Estimates from a network trained on simulations (not first-principles results)

Calculations on Cu2FeMgBa2F14 (P-1) with ML-r2SCAN yield a maximum spin moment within an atomic sphere of 3.91 μB.
With ML-r2SCAN, we obtain for FeTh (P2_1/m) a maximum spin moment within an atomic sphere of 2.20 μB.
With ML-r2SCAN, we obtain for PtPd6Fe (P4/mmm) a maximum spin moment within an atomic sphere of 3.56 μB.
With ML-r2SCAN, we obtain for AuCo2Pd2 (P4/mbm) a maximum spin moment within an atomic sphere of 2.16 μB.